Estimated by a model fitted to DFT

formula  case  functional  E_bind for (Li_Al–C_i)^{4-} from Li_Al^{2-} + C_i^{2-} (energy released on pairing) [eV]
AlN  Li atom occupying an Al lattice site next to C in an interstitial position  ML-predicted HSE  -1.44